orthorhombic La₄CoCu₃(100) [Pmm2]; ML-r2SCAN+rVV10; vacuum work function 2.80 eV
tetragonal Mn₂Al₅(201) [P4/mbm]; ML-r2SCAN; vacuum work function 4.34 eV